Q: What does ML-r²SCAN give for Sc6PdFe5 [Cmmm, no. 65]?
A: The predicted band-gap energy is 0.00 eV.